Values estimated by a neural network for real and hypothetical materials (not first-principles results):

Q: What does ML-r2SCAN+rVV10 give for Na3AlP2 [Ibam]?
A: The electron effective mass is 0.39 m_e.